compound  functional  segregation free energy at grain boundaries (ΔF_seg) [eV]
S in the Al matrix (T = 800 K)  ML-r²SCAN  -1.0